Machine-learning estimates, not calculations

ML-predicted r2SCAN+rVV10 predicts that hexagonal Ru(10-10) on β-K2SO4(001) (remark: this method failed a lab check: work of separation) has a work of separation of 0.55 J/m^2. ML-predicted r2SCAN+rVV10 predicts that the interface between Co(0001) and rock salt-type ZrN(001) (remark: this method has passed no lab check, and failed one on pairs that react) has a work of separation of 2.91 J/m^2. ML-predicted r2SCAN+rVV10 gives orthorhombic Nb5B6(010) on rhombohedral Th3N4(0001) (remark: this method failed a lab check: work of separation) a work of separation of 3.18 J/m^2. ML-predicted r2SCAN+rVV10 gives cubic YSe(100) on orthorhombic Sr2Nb2O7(010) (remark: this method failed a lab check: work of separation) a work of separation of 1.29 J/m^2.